ML palladium diselenide contacted by platinum(110) by ML-r2SCAN+rVV10 with HSE06 band edges (remark: this method failed a lab check) -> n-type Schottky barrier height 1.00 eV
a-Al0.37Y0.27Ta0.21Si0.15O1.78 by ML-r²SCAN (remark: a learned potential made the glass) -> predicted electronic gap counting tail states 4.10 eV
amorphous silicon germanium oxynitride (Ge/(Si+Ge) = 0.14, N/(N+O) = 0.16) by ML-r²SCAN (remark: a learned potential made the glass) -> static dielectric constant 4.75
a-Si-N-H (40 at.% N and 7 at.% H, balance Si, density 2.975 g/cm³) by ML-r²SCAN (remark: a learned potential made the glass) -> static dielectric constant 12.0
Cu4OF6 (space group P3221, No. 154) by ML-TASK -> predicted band gap 1.44 eV
(Ga,Sr)O_x-inserted amorphous SiO2/HfO2 (inserted cations: 75% Ga, 25% Sr) by ML-r²SCAN (remark: a learned potential made the glass; this method failed a lab check; the HfO2 is largely crystalline) -> change in threshold voltage -0.316 V
calcium hafnium sulfide (space group I4122, No. 98) by ML-r2SCAN and r2SCAN+rVV10 -> ε(0) 17.4
AgCu2Ni9 (space group P4/mmm, No. 123) by ML-r²SCAN -> E_form 0.10 eV atom⁻¹
In0.5Ga0.5As0.5P0.5/In0.5Al0.1875Ga0.3125P heterostructure grown on GaP(001) by ML-HSE06+SOC (remark: this method failed a lab check) -> conduction-band edge of the second layer above that of the first layer 0.14 eV
V2Ba3S8 (space group R-3m, No. 166), vanadium vacancy migration, ion charge: 2, path: the easiest by ML-r2SCAN+rVV10 on a learned potential's paths -> E_mig 1.30 eV
BaNi(SbO4)2 (space group P-3), at 300 K by ML-r2SCAN+U -> isotopically pure lattice thermal conductivity 5.6 W m-1 K-1
amorphous B67Hf20Ca13 oxide by ML-r2SCAN+rVV10 (remark: a learned potential made the glass) -> ΔE_f -2.95 eV atom⁻¹
Bi2MgBa2 (space group Ibam, No. 72), Ba self-interstitial by ML-DD-RSH-CAM (remark: further charges may be stable) -> transition level ε(+/0) measured from the VBM 0.94 eV
CoGaNiO4 (space group I4, No. 79) by ML-r2SCAN+U+rVV10 -> incompressibility 211 GPa
barium titanate/BaZrxTi1−xO3 (x = 0.5) heterostructure grown on YSc0.25In0.75O3(001) by an ML model of a dielectric-dependent hybrid+SOC (remark: this method failed a lab check) -> conduction-band edge of the second layer above that of the first layer 0.55 eV
SnCsSb (space group R3m, No. 160) by ML-r2SCAN+rVV10 -> electron effective mass m* 0.261 m0
Al0.9375Ga0.0625As0.875P0.125/In0.375Al0.25Ga0.375P on GaP0.4375Sb0.5625(110) by ML-HSE06+SOC (remark: this method failed a lab check) -> conduction-band edge of the second layer above that of the first layer -0.09 eV
InxAl1−xAs (x = 0.5)/GaAs1−xSbx (x = 0.625) heterostructure grown on GaP0.4375Sb0.5625(110) by ML-HSE06+SOC (remark: this method failed a lab check) -> valence-band edge of the first layer above that of the second layer -0.86 eV
Al2NaO2N (space group P3m1, No. 156), neutral O vacancy, O-rich growth conditions by ML-r²SCAN -> E_f 6.79 eV
Ca3AgZn2 (space group P4/mmm) by ML-r²SCAN -> α_V/3 at room temperature 19.8 ppm/K
ReBO4 (space group I41/amd, No. 141) by ML-r2SCAN+rVV10 -> intraband plasma frequency 2.73 eV
Pnma SrNbO3(010) on Cmce Bi2TeO6(110) by ML-r2SCAN+rVV10 (remark: this method failed a lab check) -> ideal work of separation 2.77 J/m^2
bismuthyl nitrate (space group P-1, No. 2) by ML-r²SCAN (remark: without LO-TO splitting) -> highest optical phonon frequency at Γ 1569 cm⁻¹
Sn4IrY (space group Cmmm, No. 65) by ML-r²SCAN -> intraband plasma frequency 3.80 eV
Pd2Ge/3C-SiC(110) interface by ML-r²SCAN -> specific interface energy γ_i 2.13 J/m^2
a-Sn0.64Ga0.18In0.18Ox by ML-r2SCAN+rVV10 (remark: a learned potential made the glass) -> ΔE_f -1.79 eV atom⁻¹
GaCo2Nb2Sb (space group I-42d, No. 122), (100) face, from the bulk band edges by ML-r²SCAN -> E_vac − E_VBM 4.53 eV
Ti4InCuTe8 (space group F-43m, No. 216) by ML-r²SCAN -> incompressibility 55 GPa
uranium dibismuthide (space group Fddd, No. 70), (001) face by ML-r²SCAN -> work function 3.97 eV
ErAu2 on O-terminated diamond(110) by ML-r²SCAN -> specific interface energy γ_i -0.71 J/m^2
ZnCu2Y2 (space group P4/mbm, No. 127), neutral Cu vacancy, Cu-rich growth conditions by ML-r²SCAN -> E_f 0.65 eV
amorphous Al77B21Si2 oxynitride with 13% N by ML-r²SCAN (remark: a learned potential made the glass) -> static dielectric constant 7.7